# Predictions of a model fitted to DFT for materials that may not exist (not first-principles results)

* F-terminated diamond(111) with a W overlayer: ML-r2SCAN interface energy -1.88 J/m²
* GaSb(100) with a ScAu overlayer: ML-r2SCAN interface energy 0.24 J/m²
* AlN(000-1) with a ScNiSi overlayer: ML-r2SCAN interface energy 1.86 J/m²
* InGaP2(001) with a Ga overlayer: ML-r2SCAN interface energy 0.43 J/m²
* InAlP2(110) with a Nb3Ga2 overlayer: ML-r2SCAN interface energy 0.73 J/m²
* AlGaAs2(110) with a PtSb overlayer: ML-r2SCAN interface energy 0.55 J/m²
* InAlP2(001) with a TiPt3 overlayer: ML-r2SCAN interface energy 0.59 J/m²
* 4H-SiC(0001) with an α-FeSi2 overlayer: ML-r2SCAN interface energy 1.50 J/m²
* α-Ga2O3(0001) with a Tb overlayer: ML-r2SCAN interface energy -6.98 J/m²
* α-Ga2O3(0001) with a Gd3Si5 overlayer: ML-r2SCAN interface energy -3.65 J/m²
* ZrSi on GaN(000-1): ML-r2SCAN interface energy 0.62 J/m²
* Si(111) with a VIr3 overlayer: ML-r2SCAN interface energy -0.24 J/m²